Estimated by a model fitted to DFT

{"formula": "bixbyite Sc2O3", "case": "interstitial Mo (Mo_i) diffusion, q = +4", "xc": "surrogate r2SCAN meta-GGA", "migration barrier [eV]": 2.16}
{"formula": "ordered zinc-blende GaInAs2", "case": "interstitial Ru (Ru_i) diffusion, q = +2", "xc": "ML-r2SCAN meta-GGA", "migration barrier [eV]": 0.98}
{"formula": "4H-SiC", "case": "C-vacancy-assisted migration of C-site Ti, q = -2", "xc": "surrogate r2SCAN meta-GGA", "migration barrier [eV]": 4.36}
{"formula": "zinc-blende CdTe", "case": "Cd-vacancy-assisted migration of Cd-site Sn, q = 0", "xc": "surrogate HSE06 hybrid DFT", "migration barrier [eV]": 1.81}
{"formula": "rutile TiO2", "case": "Ti-vacancy-assisted migration of Ti-site Ni, q = +2", "xc": "ML-HSE06 hybrid DFT", "migration barrier [eV]": 1.84}
{"formula": "corundum Al2O3", "case": "interstitial Mn (Mn_i) diffusion, q = +4", "xc": "ML-predicted r2SCAN meta-GGA", "migration barrier [eV]": 3.7}
{"formula": "CaF2", "sg": "Fm-3m", "case": "Pd migration by the interstitial mechanism, fluorite-type, charge +1", "xc": "surrogate HSE06 hybrid DFT", "migration barrier [eV]": 1.57}
{"formula": "zinc-blende ZnTe", "case": "interstitial Mo (Mo_i) diffusion, q = +2", "xc": "ML-estimated HSE06 hybrid DFT", "migration barrier [eV]": 1.1}